Formula	Symmetry	Functional	Remark	Result
In0.75Al0.25As/Al0.375Ga0.625As0.75Sb0.25 on ZnSe(001)	-	ML-HSE06 with spin–orbit coupling	this method failed a lab check	barrier height for electrons going from the first layer to the second layer 0.61 eV
TlRb2F5	P2_1/c	ML-DFT (r2SCAN)	-	elastic shear modulus 13.4 GPa
amorphous Sb55La24Sr21 oxynitride with 40% N	-	an ML model of a learned potential	-	density 5.12 g/cc
cubic FeCo (110)/hexagonal nickel arsenide (10-10) interface	-	ML-r²SCAN+rVV10	this method failed a lab check	interfacial work of separation 2.80 J/m2